Calculated results with some random noise added

Crystal; Symmetry; Case; Method; Binding energy (positive if they attract) (H_i(+1) + O_i(0) → H_i–O_i(+1)) [eV]
HfO2; Pca21; H atom at an interstitial site paired with an O_i interstitial; approximate HSE06; 0.24